Output of a DFT surrogate for materials that may not exist (not first-principles results).

When FrKAgNbS4 (C2/c) is calculated with ML-r2SCAN, without spin-orbit coupling, averaged at 300 K, over all directions, the direction-averaged hole mass is 2.32 m₀. We ran ML-HSE06 on CdCuO₂ (I4/mmm) and found that its estimated bandgap energy is 2.04 eV. When DyCr₃Cd₆Se₁₁S (R3̄m) is calculated with ML-r2SCAN, the B_0 is 68 GPa. We ran ML-r2SCAN+U and HSE06 on Ni₂(O₃)(SO₄) (Pmn2₁) and found that its static dielectric constant κ is 7.2. When the interface of Cd₀.₄₃₇₅Mg₀.₅₆₂₅S with MgS₀.₂₅Se₀.₇₅, pseudomorphic on AlP(001) is calculated with ML-HSE06 with spin–orbit coupling (remark: this method failed a lab check), the valence band lineup (Cd₀.₄₃₇₅Mg₀.₅₆₂₅S measured from MgS₀.₂₅Se₀.₇₅) is -0.25 eV. When the (1-31) surface of Cu2Ru2O5 (P1) is calculated with ML-r2SCAN, the vacuum work function is 5.12 eV. We ran ML-r2SCAN+rVV10 on monolayer α-In2Se3 (octahedral In down) on PdBi2 and found that its unrelaxed work of adhesion is 0.49 J m-2. When the (211) surface of SnIrO4 (Pmma) is calculated with ML-r2SCAN+rVV10, the γ_surf is 1.82 J m-2. We ran ML-r2SCAN+rVV10 with HSE06 band edges on Pm-3m LaMg(100) on R-3m KSmS2(10-14) (remark: this method failed a lab check; 4f levels left out) and found that its φ_Bn is 0.23 eV. We ran ML-r2SCAN+rVV10 with HSE06 band edges on a Nb₄AlC₃(0001) contact on Sb₂S₃(100) (remark: this method failed a lab check) and found that its φ_Bn is 0.92 eV. We ran ML-r2SCAN on Zr₂Mn₅Sn₃ (P4mm) and found that its E_f is -0.21 eV atom⁻¹. We ran ML-r2SCAN+rVV10 with HSE06 band edges on R-3 NaBiO3(0001) on R-3m Ba3P2O8(0001) and found that its valence band lineup (NaBiO₃ measured from Ba₃P₂O₈) is -1.41 eV. When Rh_P in AlSiP (P3m1) is calculated with ML-HSE06 (remark: further charges may be stable), the charge-state transition level (0/+) referenced to the VBM is 0.44 eV. When melt-quenched amorphous (In₂O₃)₀.₄₀₅(SiO₂)₀.₄₁₃(Ga₂O₃)₀.₁₈₃ is calculated with ML-r2SCAN+rVV10 (remark: a learned potential made the glass), the density is 5.31 g/cm3. We ran ML-r2SCAN+rVV10 with HSE06 band edges on interstitial Cu in Cu3VTe4 (P-43m) (in the growth that favours it most) (remark: further charges may be stable) and found that its formation energy ΔE_f with the Fermi level at the center of the bandgap is 0.70 eV. When the interface of Si with In₀.₁₈₇₅Ga₀.₈₁₂₅As₀.₇₅P₀.₂₅, pseudomorphic on GaAs(001) is calculated with ML-HSE06 with spin–orbit coupling (remark: this method failed a lab check), the conduction band lineup (In₀.₁₈₇₅Ga₀.₈₁₂₅As₀.₇₅P₀.₂₅ measured from Si) is 0.57 eV.